Estimates from a network trained on simulations for possibly hypothetical materials (not first-principles results)

Formula, Symmetry, Case, Theory, Remark, (0/-1) CTL above the VBM [eV]
Sn2Zn2As3P, C2, carbon incorporated on the arsenic sublattice (CAs), ML-DD-RSH-CAM, further charges may be stable, 0.00
Sb2O3, Pccn, Pt on Sb's site, ML-r2SCAN with HSE06 band edges, further charges may be stable, 0.94
Mg2GeO4, Fd-3m, nitrogen incorporated on the oxygen sublattice (NO), ML-r2SCAN with HSE06 band edges, further charges may be stable, 3.19
Na2CdSnSe4, I-42m, Na vacancy, ML-hybrid DFT (HSE06), further charges may be stable, 0.34
BaSrZn2O2Se2, P3m1, Li on Zn's site, ML-hybrid DFT (HSE06), further charges may be stable, 0.48
Sn4Ba4Te3SeO24, P2/m, carbon incorporated on the oxygen sublattice (CO), ML-r2SCAN with HSE06 band edges, further charges may be stable, 2.96
GeAs4Se8, F-43m, Ge on As's site, ML-hybrid DFT (HSE06), further charges may be stable, 0.63
BaGeP2O8, C2/m, potassium incorporated on the barium sublattice (KBa), ML-r2SCAN with HSE06 band edges, further charges may be stable, 1.30
Cu2Ca6KBr2ClO6, C2/c, lithium incorporated on the calcium sublattice (LiCa), ML-DD-RSH-CAM, further charges may be stable, 1.93
CuBi15Y16O48, P1, copper self-interstitial (Cu_{i}), ML-hybrid DFT (HSE06), further charges may be stable, 2.09
PtS2, P-3m1, nitrogen incorporated on the sulfur sublattice (NS), ML-r2SCAN+rVV10 with HSE06 band edges, further charges may be stable, 0.86
Sr2BaSi3O9, P-1, missing oxygen atom (VO), ML-r2SCAN with HSE06 band edges, further charges may be stable, 6.26
GaMg2AgTe4, I-42m, rhodium incorporated on the magnesium sublattice (RhMg), ML-r2SCAN+rVV10 with HSE06 band edges, further charges may be stable, 1.34
SrTeO4, Pbcn, terbium incorporated on the strontium sublattice (TbSr), ML-r2SCAN with HSE06 band edges, further charges may be stable; 4f levels left out, 3.53
Al2SrO4, P2_1, lithium incorporated on the strontium sublattice (LiSr), ML-hybrid DFT (HSE06), further charges may be stable, 0.81
GaN, P6_3mc, magnesium incorporated on the gallium sublattice (MgGa), ML-hybrid DFT (HSE06), further charges may be stable, 0.22
TaInO4, P2/c, yttrium incorporated on the tantalum sublattice (YTa), ML-hybrid DFT (HSE06), further charges may be stable, 1.03
InCrSeS, Cc, missing sulfur atom (VS), ML-DD-RSH-CAM, further charges may be stable, 0.84
IrNaF5, C2/c, missing fluorine atom (VF), ML-DD-RSH-CAM, further charges may be stable, 5.53
AlCsTe2, I-42d, missing cesium atom (VCs), ML-r2SCAN+rVV10 with HSE06 band edges, further charges may be stable, 0.39
ThNI, P4/nmm, O on I's site, ML-hybrid DFT (HSE06), further charges may be stable, 1.24
AsS, Pbcn, iodine incorporated on the sulfur sublattice (IS), ML-hybrid DFT (HSE06), further charges may be stable, 1.10
Y2Ba9Si6O24, R-3, potassium incorporated on the barium sublattice (KBa), ML-r2SCAN with HSE06 band edges, further charges may be stable, 1.33
CuScTe2, P-421m, Rh on Sc's site, ML-r2SCAN+rVV10 with HSE06 band edges, further charges may be stable, 0.25